ML estimates (not calculations).

Calculations on Au<sub>3</sub>Ir on top of a-HfO<sub>2</sub> with ML-r²SCAN (remark: a learned potential made the glass) yield a unrelaxed work of separation of 0.73 J/m².